Within ML-r2SCAN with HSE06's shift, melt-quenched amorphous hafnium lutetium lanthanum oxide (Lu/(Hf+Lu+La) = 0.08, La/(Hf+Lu+La) = 0.02) (remark: a learned potential made the glass; this method failed a lab check) is found to have an estimated optical gap E_opt from Tauc extrapolation of 5.48 eV.
Within ML-r²SCAN, an amorphous SiO2/HfO2 gate stack with 75% Gd–25% Lu oxide dipole layer (remark: a learned potential made the glass; this method failed a lab check; the HfO2 is largely crystalline) is found to have a Vth change of -0.395 V.